At the ML-HSE06 with spin–orbit coupling level, In0.125Ga0.875As0.625Sb0.375/ZnTe grown on InP(001) (remark: this method failed a lab check) shows a conduction band offset ΔEc (positive if lower in In0.125Ga0.875As0.625Sb0.375) of 1.04 eV.
At the ML-r2SCAN+rVV10 level, amorphous 88.9SnO2–8.9In2O3–2.2Ga2O3 (mol%) (remark: a learned potential made the glass) shows an elastic modulus of 126 GPa.
According to ML-RPBE, Sc4AsSe3(10-10) surface (No. 164) has a ΔE_N (RPBE) of -0.56 eV.
According to ML-HSE06, Ag16In15TaTe24Se8 (P-1) has an estimated energy gap of 0.51 eV.
At the ML-r2SCAN with HSE06 band edges level, PdGa deposited on ZnSe(001) (remark: this method failed a lab check) shows an Ec − EF at the interface of 1.11 eV.
According to ML-HSE06, on the structure from r2SCAN+U, La2Hf2O7 (No. 4) has a clamped-ion dielectric permittivity ε(∞) of 4.08.
At the ML-r2SCAN on a learned potential's paths level, sodium diffusion via vacancies in Ca2La2Na15 (No. 166) (path: the easiest) shows a migration energy barrier of 0.20 eV.
According to ML-HSE06 with spin–orbit coupling, GaP/In0.3125Al0.6875As0.1875P0.8125 on GaAs(001) (remark: this method failed a lab check) has a conduction band offset ΔEc (positive if lower in GaP) of 0.02 eV.
At the ML-r²SCAN level, an isolated Sb impurity in Pd shows a solution energy referenced to the solute's elemental chemical potential of -1.73 eV.
At the ML-r²SCAN level, ZrNiVIn (No. 216) shows a K0 of 127 GPa.
According to ML-r²SCAN, Ho6Ni13Ga3 (R-3m) has a heat of formation of -0.51 eV atom⁻¹.
According to an ML model of a dielectric-dependent hybrid with spin–orbit coupling, β-Ga1.5In0.5O3/β-Al1.25In0.5Ga0.25O3 grown on β-Al0.5Ga1.5O3(001) (remark: this method failed a lab check) has a valence band offset ΔEv (positive if lower in β-Al1.25In0.5Ga0.25O3) of 0.25 eV.
At the ML model of a learned potential level, amorphous Sb25Ga8Si7Se60 shows a density of 4.71 g/cm^3.
According to ML-HSE06, O on Cl's site in Rb3Zn7BrN2Cl10 (Pmn21) (remark: further charges may be stable) has an ε(0/-) − Ev of 1.47 eV.
At the ML-r²SCAN level, amorphous ZrO2 with a largely disordered NiZr overlayer (remark: a learned potential made the glass) shows a work per unit area to separate the interface without relaxation of 4.23 J/m².
At the ML-r²SCAN level, AlMn3 on amorphous Al2O3 (remark: a learned potential made the glass; this method failed a lab check) shows an effective work function of 3.87 eV.
According to ML-r²SCAN, Dy2Mg4In3Rh3 (Imm2) has a Drude plasma energy ħΩ_p of 3.79 eV.
According to ML-r2SCAN+rVV10, Ni3Se2(10-11) on top of MgAl2Se4(0001) (remark: this method failed a lab check) has a separation work of 0.29 J/m².
According to ML-HSE06 with spin–orbit coupling, GaSb0.4375As0.5625/In0.1875Al0.8125As0.5625Sb0.4375 grown on In0.375Al0.625As(001) (remark: this method failed a lab check) has a valence band offset ΔEv (positive if lower in In0.1875Al0.8125As0.5625Sb0.4375) of 0.29 eV.
According to ML-r²SCAN, Ag2GaBTe4 (No. 82) has a heat of formation of -0.11 eV atom⁻¹.
According to ML-HSE06 with spin–orbit coupling, In0.625Ga0.375As0.25P0.75/Al0.3125Ga0.6875As0.8125Sb0.1875 on InP(001) (remark: this method failed a lab check) has a valence band offset ΔEv (positive if lower in Al0.3125Ga0.6875As0.8125Sb0.1875) of -0.34 eV.
According to ML-r2SCAN and r2SCAN+rVV10, RbPaF6 (Cmme) has a total (electronic + ionic) dielectric constant of 7.4.
According to ML-r2SCAN+rVV10 with HSE06 band edges, Mo2GaC(0001) deposited on TiCoSb(110) (remark: this method failed a lab check) has an Ec − EF at the interface of 0.47 eV.
According to ML-r²SCAN, Li4PdCrO6(021) surface (No. 5) has an E_surf of 0.97 J/m².
At the ML-RPBE level, N3Ni4Ga4(211) surface (No. 217) shows a ΔE_N (RPBE) of 0.59 eV.
At the ML-HSE06 with spin–orbit coupling level, Ga0.8125In0.1875As/In0.375Al0.625As0.5P0.5 grown on GaAs(001) (remark: this method failed a lab check) shows a valence band offset ΔEv (positive if lower in In0.375Al0.625As0.5P0.5) of 0.58 eV.
At the ML-r2SCAN+rVV10 level, La3YTe6 (No. 14) shows a mh of 0.57 m₀.
According to ML-r2SCAN+rVV10, LiBaNpTe3 (No. 63) has an electron effective mass m* of 0.44 m₀.
According to ML-r²SCAN, BaBe2(PO4)2(0001) surface (No. 164) has an E_surf of 0.70 J/m².
According to ML-r2SCAN+rVV10, LaPb3(110) on top of Te3SeO8(001), coincidence cell 2 (remark: this method failed a lab check) has a separation work of 1.05 J/m².
At the ML-r2SCAN+rVV10 level, Zn2GaAsS2(010) surface (No. 31) shows an E_surf of 0.56 J/m².
According to ML-r²SCAN, Cs7HPb8O12(101) surface (No. 1) has an E_surf of 0.23 J/m².